Values estimated by a neural network for materials that may not exist (not simulated directly)

Crystal, Symmetry, Method, ħω_p [eV]
Zn₈Fe₄Mg, I4/mmm, ML-DFT (r2SCAN), 4.5
Ga₁₂Ag₇Ca₂, P6̄, ML-DFT (r2SCAN), 4.2
SnSc₄C₂Se, P6̄m2, ML-DFT (r2SCAN), 3.6
MnSRh2, Fm-3m, ML-DFT (r2SCAN), 3.8